ML estimates for possibly hypothetical materials (not calculations)

## Rb3PbCl5 (Pnma), (100) face, from the bulk band edges
ML-r2SCAN+rVV10 results
IP: 6.37 eV

## 2L-Nb2PdTe6
ML-r2SCAN+rVV10 results
remark: this method failed a lab check
work of adhesion (Wad): 0.360 J m⁻²

## amorphous Al52Y34Si14 oxide
ML-r2SCAN meta-GGA results
remark: a learned potential made the glass
predicted E_gap (incl. tail states): 4.37 eV

## Cu2AlTe3 (I4/mmm)
ML-r2SCAN+D4 results
formation energy from the elements: -0.18 eV per atom

## ScNbCo2Sb2 (Pmn21)
ML-GW (G0W0 from r2SCAN) results
predicted energy band gap: 1.03 eV

## CaBi2HfO6 (R3), Cr-for-Hf substitution
ML-r2SCAN with HSE06 band edges results
remark: further charges may be stable
(+/0) thermodynamic transition level above the valence band edge: 1.43 eV

## SrBeO2 (I-42d)
ML-r2SCAN meta-GGA results
remark: without LO-TO splitting
highest phonon wavenumber at q = 0 (without LO–TO splitting): 785 1/cm

## PdNi2O4 (C2/c)
ML-r2SCAN+U results
shear modulus: 73 GPa

## Ba/β-Ga2O3(001) contact
ML-r2SCAN with HSE06 band edges results
remark: this method failed a lab check
Schottky barrier to the conduction band: -0.17 eV

## CsBiCl14 (P1)
ML-r2SCAN+rVV10 results
remark: without LO-TO splitting
highest phonon wavenumber at q = 0 (without LO–TO splitting): 420 1/cm

## BaSrGa3Si3Pt10 (P4/mmm)
ML-r2SCAN, quasi-harmonic to first order results
mean linear thermal expansion coefficient at 300 K from r2SCAN: 11.8 ×10⁻⁶ K⁻¹

## W2Si (I4/mcm)
ML-r2SCAN, quasi-harmonic to first order results
mean linear thermal expansion coefficient at 300 K from r2SCAN: 5.8 ×10⁻⁶ K⁻¹